Surrogate-model predictions for materials that may not exist (not simulated directly)

Calculations on LaScO3/CaGeO3 on PrScO3(001) with an ML model of a dielectric-dependent hybrid+SOC (remark: this method failed a lab check) yield a conduction band discontinuity ΔE$_c$ (positive if higher in CaGeO$_3$) of -2.99 eV.
With an ML model of a dielectric-dependent hybrid+SOC, we obtain for PbTi0.25Ge0.75O3/SrTiO3 on SrSn0.25Ti0.75O3(001) (remark: this method failed a lab check) a conduction band discontinuity ΔE$_c$ (positive if higher in SrTiO$_3$) of 0.16 eV.